Surrogate-model predictions

With estimated DFT-HSE06, we obtain for a substitutional Te impurity at the C site next to Be at an interstitial site in 4H-silicon carbide in P6_3mc an E_b for Fermi energy at mid-gap (isolated defects minus complex) of -0.26 eV.

Calculations on a substitutional K impurity at the B site next to a substitutional P impurity at the N site in h-boron nitride with ML-estimated DFT-HSE06 yield an E_b for Fermi energy at the conduction band edge (isolated defects minus complex) of 0.56 eV.

With ML-predicted DFT-HSE06, we obtain for substitutional Si next to a native Ge interstitial in germanium an E_b for Si_Ge^× + Ge_i^•• → (Si_Ge-Ge_i)^•• (isolated defects minus complex) of 0.26 eV.

With ML-predicted DFT-HSE06, we obtain for a vacancy on the Se sublattice next to Co at an interstitial site in 2H-tungsten diselenide an E_b for V_Se′ + Co_i^× → (V_Se-Co_i)′ (isolated defects minus complex) of 1.38 eV.

With surrogate DFT-HSE06, we obtain for a substitutional Ge impurity at the Si site next to C at an interstitial site in alpha-quartz silicon dioxide an E_b for Ge_Si^× + C_i^• → (Ge_Si-C_i)^• (isolated defects minus complex) of 0.28 eV.

Calculations on N at an interstitial site next to Na at an interstitial site in ceria (cerium dioxide) in Fm-3m with ML-predicted DFT-HSE06 yield an E_b for N_i^•• + Na_i^• → (N_i-Na_i)^••• (isolated defects minus complex) of 0.04 eV.

Calculations on C on Si's site next to interstitial Si in diamond cubic Si in Fd-3m with ML-predicted DFT-HSE06 yield an E_b for C_Si^× + Si_i^× → (C_Si-Si_i)^× (isolated defects minus complex) of 1.39 eV.

With ML-estimated DFT-HSE06, we obtain for a substitutional Sb impurity at the Ga site next to Mn at an interstitial site in gallium(III) arsenide an E_b for Sb_Ga^•• + Mn_i^• → (Sb_Ga-Mn_i)^••• (isolated defects minus complex) of -0.55 eV.

Calculations on a substitutional In impurity at the Al site next to a substitutional Zr impurity at the Al site in rhombohedral perovskite LAO with ML-predicted DFT-HSE06 yield an E_b for Fermi energy at the conduction band edge (isolated defects minus complex) of 0.05 eV.

With ML-estimated DFT-HSE06, we obtain for As on In's site next to C on O's site in bixbyite In2O3 in Ia-3 an E_b for Fermi level at the host's own trapped hole's level (isolated defects minus complex) of -2.42 eV.

Calculations on a substitutional Si impurity at the O site next to Ni at an interstitial site in rutile germania with ML-predicted DFT-HSE06 yield an E_b for neutral pair from neutral constituents (isolated defects minus complex) of 1.94 eV.

With ML-estimated DFT-HSE06, we obtain for a substitutional Sr impurity at the Be site next to F at an interstitial site in bromellite (beryllia) an E_b for Sr_Be^• + F_i^• → (Sr_Be-F_i)^•• (isolated defects minus complex) of 0.64 eV.

Calculations on a substitutional In impurity at the Ga site next to Na at an interstitial site in monoclinic gallium(III) oxide with ML-estimated DFT-HSE06 yield an E_b for In_Ga^× + Na_i^• → (In_Ga-Na_i)^• (isolated defects minus complex) of 0.05 eV.

Calculations on a substitutional B impurity at the Si site next to a substitutional C impurity at the N site in β-silicon nitride with estimated DFT-HSE06 yield an E_b for Fermi energy at mid-gap (isolated defects minus complex) of -0.59 eV.

With ML-estimated DFT-HSE06, we obtain for a substitutional Fe impurity at the Hf site next to K at an interstitial site in ordered Hf0.5Zr0.5O2 in Pc (ordered alloy) an E_b for neutral pair from neutral constituents (isolated defects minus complex) of 4.95 eV.

Calculations on a substitutional C impurity at the Te site next to a substitutional Sn impurity at the Cd site in cadmium telluride with ML-DFT-HSE06 yield an E_b for C_Te′′ + Sn_Cd^•• → (C_Te-Sn_Cd)^× (isolated defects minus complex) of 1.61 eV.

With ML-predicted DFT-HSE06, we obtain for a vacancy on the Zn sublattice next to Co at an interstitial site in IGZO in P2/m (ordered alloy) an E_b for neutral pair from neutral constituents (isolated defects minus complex) of 5.9 eV.

With estimated DFT-HSE06, we obtain for a substitutional Cl impurity at the O site next to a substitutional P impurity at the O site in cubic yttria in Ia-3 an E_b for Fermi energy at the conduction band edge (isolated defects minus complex) of 0.27 eV.

With surrogate DFT-HSE06, we obtain for O on As's site next to O on As's site in cubic BAs in F-43m an E_b for O_As^× + O_As^• → (O_As-O_As)^• (isolated defects minus complex) of 0.8 eV.

With surrogate DFT-HSE06, we obtain for a substitutional Be impurity at the Zn site next to a substitutional Si impurity at the Se site in zinc(II) selenide an E_b for Be_Zn^× + Si_Se^× → (Be_Zn-Si_Se)^× (isolated defects minus complex) of 0.26 eV.

With surrogate DFT-HSE06, we obtain for a substitutional Ti impurity at the Ga site next to K at an interstitial site in CuAu-I ordered In0.5Ga0.5As in P-4m2 (ordered alloy) an E_b for Ti_Ga^• + K_i^• → (Ti_Ga-K_i)^•• (isolated defects minus complex) of -0.23 eV.

With ML-predicted DFT-HSE06, we obtain for substitutional P next to F at an interstitial site in cubic diamond (carbon) an E_b for P_C^• + F_i′ → (P_C-F_i)^× (isolated defects minus complex) of 0.97 eV.

Calculations on a substitutional Cu impurity at the Ga site next to a substitutional Ti impurity at the Ga site in gallium(III) nitride with estimated DFT-HSE06 yield an E_b for Fermi energy at mid-gap (isolated defects minus complex) of 1.01 eV.

Calculations on Lu on Hf's site next to interstitial N in monoclinic HfO2 in P21/c with surrogate DFT-HSE06 yield an E_b for neutral pair from neutral constituents (isolated defects minus complex) of 2.58 eV.